A fitted model's guesses for materials that may not exist

At the ML-r2SCAN meta-GGA level, In4Hf3O12 [P-1] shows an A^U of 0.40.